# Properties predicted by machine learning (not first-principles results)

- SMoB₄(041) surface (space group Pbam): ML-DFT-r2SCAN work function 4.93 eV